Machine-learning estimates, not calculations

estimated HSE06 predicts that the Mg_Si-Ga_C associate in 4H-carborundum (space group P63mc) has an Eb (positive = bound) for (Ga_C-Mg_Si)⁻² from Ga_C⁻¹ + Mg_Si⁻¹ of 0.44 eV.
ML-predicted HSE06 gives the Sn_Hf-N_O associate in m-hafnium(IV) oxide (remark: shallow levels aren't counted) an ε(+5/+4) − Ev of 0.57 eV.
estimated HSE06 predicts that the Lu_B-C_B associate in h-boron nitride (space group P63/mmc) has an Eb (positive = bound) for (C_B-Lu_B)⁰ from C_B⁰ + Lu_B⁰ of 0.78 eV.
estimated HSE06 gives V_O-mediated S_O diffusion in tetragonal zirconium(IV) oxide (space group P42/nmc) (tetragonal, q = -2) a migration barrier of 3.21 eV.
ML-estimated HSE06 predicts that the vacancy neighboring vanadium on a lattice site in germanium-I (remark: shallow levels aren't counted) has an ε(−2/−3) − Ev of 0.48 eV.
ML-predicted HSE06 gives the O_Si-Ag_Si associate in c-elemental silicon an Eb (positive = bound) for (Ag_Si-O_Si)⁻¹ from Ag_Si⁻¹ + O_Si⁰ of 2.46 eV.
ML-HSE06 predicts that the Y_Ga-Li_Ga associate in monoclinic gallium sesquioxide has an Eb (positive = bound) for (Li_Ga-Y_Ga)⁺¹ from Li_Ga⁺¹ + Y_Ga⁰ of 0.52 eV.
estimated HSE06 gives the Ni_i-Sc_Si associate in hafnon (hafnium(IV) silicate) (remark: shallow levels aren't counted) an ε(+2/+1) − Ev of 1.38 eV.
surrogate HSE06 predicts that the Na_i-As_N associate in 2H-aluminium nitride (remark: shallow levels aren't counted) has an ε(+1/−1) − Ev of 5.26 eV.
ML-HSE06 predicts that Cu on Sn's site next to interstitial Ni in rutile SnO2 (space group P42/mnm) (remark: shallow levels aren't counted) has an ε(0/−1) − Ev of 1.57 eV.
estimated HSE06 predicts that the Cu_Ge-Al_Ge associate in alpha-quartz germanium(IV) oxide (space group P3121) (remark: shallow levels aren't counted) has an ε(0/−1) − Ev of 1.68 eV.
ML-HSE06 gives interstitial H next to interstitial N in zinc-blende ZnSe (space group F-43m) an Eb (positive = bound) for (H_i-N_i)⁺¹ from H_i⁺¹ + N_i⁰ of 0.84 eV.